Estimates for ideal, clean interfaces

ML-predicted r2SCAN+rVV10 gives a film of TiIr$_3$(100) [Pm$\bar{3}$m] on ErMg(100) [Pm$\bar{3}$m] a work of separation of 4.7 J/m².

ML-predicted r2SCAN+rVV10 predicts that the interface between CuPd(110) and VB(101) (CrB structure) (remark: this method has passed no lab check, and failed one on pairs that react) has a work of separation of 3.79 J/m².

ML-predicted r2SCAN+rVV10 predicts that a film of InBO$_3$(10$\bar{1}$4) [R$\bar{3}$c] on SrSi$_6$N$_8$(010) [Imm2] has a work of separation of 2.5 J/m².

ML-predicted r2SCAN+rVV10 predicts that the interface between Ir(001) and Ti$_2$N(111) (anti-rutile structure) (remark: this method has passed no lab check, and failed one on pairs that react) has a work of separation of 4.72 J/m².